Estimates for ideal, clean interfaces

Calculations on a film of BaAg<sub>5</sub>(11-21) on TiAl(101) with surrogate r2SCAN+rVV10 yield a work of separation of 2.1 J/m².